Within ML-r²SCAN, C3 Ca3 Mo1 [Cmcm, No. 63] is found to have a longitudinal sound velocity v_L of 6.4 km/s.